Estimated by a model fitted to DFT

monoclinic ZrO2 (P21/c), F on O's site next to interstitial Cl
functional: estimated HSE06
complex binding energy (> 0 is attractive) for F_O[1+] + Clᵢ[1−] → (F_O–Clᵢ)[0]: 0.63 eV

hafnon (HfSiO₄), Sn atom occupying a Si lattice site neighboring a Sr atom occupying a Si lattice site
functional: ML-predicted HSE06
complex binding energy (> 0 is attractive) for EF at the CBM: -2.94 eV

wurtzite GaN (P63mc), Al on Ga's site next to interstitial C
functional: surrogate HSE06
complex binding energy (> 0 is attractive) for Al_Ga[0] + Cᵢ[1−] → (Al_Ga–Cᵢ)[1−]: 0.25 eV

corundum (Al₂O₃), C atom occupying an Al lattice site neighboring a Sc atom occupying an Al lattice site
functional: estimated HSE06
complex binding energy (> 0 is attractive) for EF at the CBM: 2.81 eV

quartz (SiO₂) (No. 154), Be atom occupying a Si lattice site neighboring a Zr atom occupying a Si lattice site
functional: ML-estimated HSE06
complex binding energy (> 0 is attractive) for Be_Si[1+] + Zr_Si[0] → (Be_Si–Zr_Si)[1+]: 0.9 eV

BN (F-43m), Ga on B's site next to In on B's site
functional: surrogate HSE06
complex binding energy (> 0 is attractive) for Ga_B[0] + In_B[1+] → (Ga_B–In_B)[1+]: -0.05 eV

β-Si₃N₄, La atom occupying a Si lattice site neighboring a Sr atom occupying a Si lattice site
functional: ML-HSE06
complex binding energy (> 0 is attractive) for La_Si[1−] + Sr_Si[2−] → (La_Si–Sr_Si)[3−]: -0.53 eV

4H-SiC (P63mc), I on Si's site next to interstitial O
functional: ML-HSE06
complex binding energy (> 0 is attractive) for I_Si[1+] + Oᵢ[0] → (I_Si–Oᵢ)[1+]: 1.65 eV

monoclinic HfO₂ (No. 14), Mn atom occupying a Hf lattice site neighboring a Sr atom occupying a Hf lattice site
functional: ML-HSE06
complex binding energy (> 0 is attractive) for Mn_Hf[1+] + Sr_Hf[1+] → (Mn_Hf–Sr_Hf)[2+]: 0.56 eV

cuprite (Cu₂O), As atom occupying an O lattice site neighboring a Cu vacancy
functional: ML-HSE06
complex binding energy (> 0 is attractive) for As_O[1−] + V_Cu[1−] → (As_O–V_Cu)[2−]: 0.15 eV

hexagonal La₂O₃ (No. 164), Be atom occupying a La lattice site neighboring an O vacancy
functional: ML-predicted HSE06
complex binding energy (> 0 is attractive) for EF at the CBM: 0.15 eV

zinc-blende GaAs (No. 216), C atom occupying a Ga lattice site neighboring a H interstitial
functional: estimated HSE06
complex binding energy (> 0 is attractive) for neutral pair from neutral constituents: 2.87 eV

monoclinic Ga₂O₃, In atom occupying a Ga lattice site neighboring an Y atom occupying a Ga lattice site
functional: ML-HSE06
complex binding energy (> 0 is attractive) for In_Ga[0] + Y_Ga[0] → (In_Ga–Y_Ga)[0]: -0.02 eV

monoclinic HfZrO₄ (No. 7), F atom occupying an O lattice site neighboring a Sc atom occupying a Zr lattice site, ordered alloy
functional: ML-predicted HSE06
complex binding energy (> 0 is attractive) for EF at the CBM: 0.12 eV